ML-r2SCAN+rVV10 gives rhombohedral In4MgAgTe8 (space group R3m) a plasma energy of 1.76 eV.

ML-r2SCAN+rVV10 gives orthorhombic ZnYbGe2AsSe7 (space group Pnma) (at 300 K) an isotopically pure lattice thermal conductivity of 0.75 W/mK.

ML-r2SCAN+rVV10 with HSE06 band edges gives a Rh antisite on the S site in orthorhombic RhErS3 (space group Pnma) (remark: further charges may be stable; 4f levels left out) an acceptor ionization energy (0/-) of 0.92 eV.

ML-r²SCAN gives monoclinic TiCa7P3N11 (space group P2_1) an effective mass of a hole (m*_h) of 2.85 m0.

ML-r²SCAN gives monoclinic ZrAg2Cs2Se2S2 (201) (space group C2) an ionization potential of 4.34 eV.

ML-r²SCAN predicts that hexagonal ZnKP (space group P6_3/mmc) has a static k value of 11.0.

ML-GGA-PBEsol gives rhombohedral Pd2Se3 (space group R-3m) a G of 28.8 GPa.

ML-r²SCAN predicts that amorphous Hf–Si–Al–O–N (23.4 at.% Hf, 8.5 at.% Si, 5.2 at.% Al, 45.3 at.% O and 17.6 at.% N) (remark: a learned potential made the glass) has a static dielectric constant of 16.0.

ML-r²SCAN gives orthorhombic SnCa2 (100) (from the bulk band edges) an ionization potential of 2.39 eV.

ML-r2SCAN+rVV10 predicts that BL MgTl2S4 (remark: this method failed a lab check) has a W_sep of 0.307 J/m2.

ML-r²SCAN predicts that hexagonal BeLiKF4 (space group P6_3) (remark: without LO-TO splitting) has a highest-frequency Γ mode without LO–TO splitting of 896 cm^-1.

ML-r²SCAN gives MgFe4Ru (space group F-43m) an estimated electronic band gap of 0.00 eV.